Values estimated by a neural network for possibly hypothetical materials.

## amorphous In74Ga11S11Si4 oxide
ML-r2SCAN results
remark: a learned potential made the glass
low-frequency dielectric constant: 14.0

## CaMnZn18Cu4Ni2 (Cmcm)
ML-r2SCAN results
room-temperature resistivity: 25.5 micro-ohm cm

## Al2Ir2O7 (C2/c)
ML-r2SCANh results
remark: without LO-TO splitting
highest phonon wavenumber at q = 0 (without LO–TO splitting): 858 1/cm

## Nb6C5(021)/TiO2(101) [P4_2/mnm] stack
ML-r2SCAN+rVV10 with HSE06 band edges results
remark: this method failed a lab check
Schottky barrier height for electrons: 0.47 eV

## Li2SbF5 (Fm-3m)
ML-r2SCAN results
effective mass of a hole (m*_h): 2.93 m_0

## Hf2WZn (Fm-3m), (331) surface
ML-RPBE results
energy of adsorption of OH (GGA-RPBE): -1.79 eV

## MgSc2Te4 (I-42d)
ML-HSE06 results
ε_∞: 9.3

## PdCoO2(01-12)/rhombohedral InSe(0001) stack
ML-r2SCAN+rVV10 with HSE06 band edges results
remark: this method failed a lab check
Schottky barrier height for electrons: 0.03 eV

## amorphous gallium-tellurium-selenium (9 at.% Ga, 18 at.% Te and 73 at.% Se)
ML-r2SCAN+rVV10 results
remark: a learned potential made the glass
energy of formation ΔE_f: -0.04 eV atom⁻¹

## Y6Al2In10Ni17 (Cmce)
ML-r2SCAN results
G: 47.6 GPa

## Ta5Sb3O12 (R3)
ML-HSE06 results
ΔE_f: -2.25 eV atom⁻¹

## Cs7RbAl8Tl16F48 (R-3m)
ML-r2SCAN results
average linear thermal expansivity at T = 300 K: 25.9 ppm/°C

## ZrRh3/AlGaAs2(001) Schottky junction
ML-r2SCAN with HSE06 band edges results
remark: this method failed a lab check
Schottky barrier height for electrons: 0.84 eV

## Mg2Rh2Sn (C2/c)
ML-PBEsol results
room-temperature resistivity: 30.4 micro-ohm cm

## In3Sn13Au5 (11-1) (P1)
ML-r2SCAN+rVV10 results
E_vac − E_F: 4.32 eV

## WSbO5 (Cc)
ML-PBEsol results
estimated band gap E_g: 1.04 eV

## Ta6HfW (Cmmm)
ML-r2SCAN results
estimated band gap E_g: 0.00 eV

## Br in the Ag matrix (T = 500 K)
ML-r2SCAN results
free energy change per solute atom on segregation from the bulk to grain boundaries: -0.55 eV

## GaN/amorphous Al0.9Si0.1O1.55 interface
ML-r2SCAN with hybrid band edges results
remark: a learned potential made the glass; this method failed a lab check
conduction band offset (CBO, Al0.9Si0.1O1.55 minus GaN): 2.83 eV

## amorphous Ti/Mg-doped SiO2 (7 cation % Ti and 5 cation % Mg)
ML-r2SCAN results
remark: a learned potential made the glass
estimated electronic gap counting tail states: 3.48 eV

## a-Hf-Si-Al-O (cation ratio Hf:Si:Al = 44:40:16)
ML-r2SCAN+rVV10 results
remark: a learned potential made the glass
energy of formation ΔE_f: -3.30 eV atom⁻¹

## SrSi(BO3)2 (R-3)
ML-G0W0 with spin-orbit coupling results
estimated band gap E_g: 9.12 eV

## YAgS2 (P3m1)
ML-r2SCAN results
ε(0): 14.3

## MgAgAu (Cmcm)
ML-r2SCAN results
plasma frequency: 7.19 eV

## LiZn2InSe4 (20-1) (Cm)
ML-r2SCAN+rVV10 results
surface formation energy: 0.55 J/m2

## AlSb/Al0.4375Ga0.5625Sb, strained to InAs (001)
ML-HSE06 + spin-orbit coupling results
remark: this method failed a lab check
valence band offset ΔE_v (positive if lower in Al0.4375Ga0.5625Sb): -0.25 eV

## Ag2CdSiTeS3 (P-1)
ML-r2SCAN+rVV10 results
incompressibility: 48.9 GPa

## Ta4Ti2N5 (C2/m)
ML-r2SCAN, from the Fermi surface results
⟨ω_p⟩: 4.06 eV

## Zn3In2S6 (R3), S on the In site
ML-HSE06 results
remark: further charges may be stable
(+/0) CTL above the VBM: 0.81 eV

## Mg(0001)/tetragonal BaTiO3(100) stack
ML-r2SCAN+rVV10 with HSE06 band edges results
remark: this method failed a lab check
Schottky barrier height for electrons: 0.05 eV

## TaB2(10-11) on top of BaSrTi2O6(110) [perovskite (100)]
ML-r2SCAN+rVV10 results
remark: this method failed a lab check
work of separation: 1.52 J/m2

## monolayer ZrS2 on Sb(0001)
ML-r2SCAN+rVV10 with HSE06 band edges results
remark: this method failed a lab check
Schottky barrier height for electrons: 0.25 eV